Rough figures, taken from calculations and perturbed at random

approximate HSE06 gives a single Si atom replacing Hf with an interstitial N atom as its nearest neighbour in monoclinic HfO2 a location of ε(+1/-1) above the valence band edge of 2.54 eV.